La4Ti5Zn4CuSn4 (#156); ML-DFT-r2SCAN; DOS(EF) 0.446 per eV per atom
Ba2Pd6AlP (#166); ML-DFT-r2SCAN; DOS(EF) 0.082 per eV per atom
Pt13Si3 (#38); ML-DFT-r2SCAN; DOS(EF) 0.581 per eV per atom
MnIrPt6 (#12); ML-DFT-r2SCAN; DOS(EF) 1.08 per eV per atom
Mg3FeCu2Ge6Rh12 (#99); ML-DFT-r2SCAN; DOS(EF) 0.250 per eV per atom
Ni2GaAl (#187); ML-DFT-r2SCAN; DOS(EF) 0.396 per eV per atom
Ca4Bi7Sb6 (Im-3m); ML-DFT-r2SCAN; DOS(EF) 0.415 per eV per atom
Y2Ti2In3 (#65); ML-DFT-r2SCAN; DOS(EF) 0.425 per eV per atom